Estimates, from a fitted model

For each compound: ML-estimated bandgap [electron volts]; ML-estimated rigidity [GPa]
barium zirconium selenide 1.08 27.0
Ho2(TeO4)3 3.42 69
Cs0.25Li0.75F (cesium lithium fluoride) 10.79 18.7
Cs2AgPrCl6 (cesium silver praseodymium chloride) 4.70 10.2
K0.25Rb0.75HoC4O8 4.11 20.7
BaB2O3.72Se0.28 4.91 27.9
P2SbS2 1.83 14.3
Bi1.4Y0.6Ga4O9 (bismuth yttrium gallium oxide) 3.35 52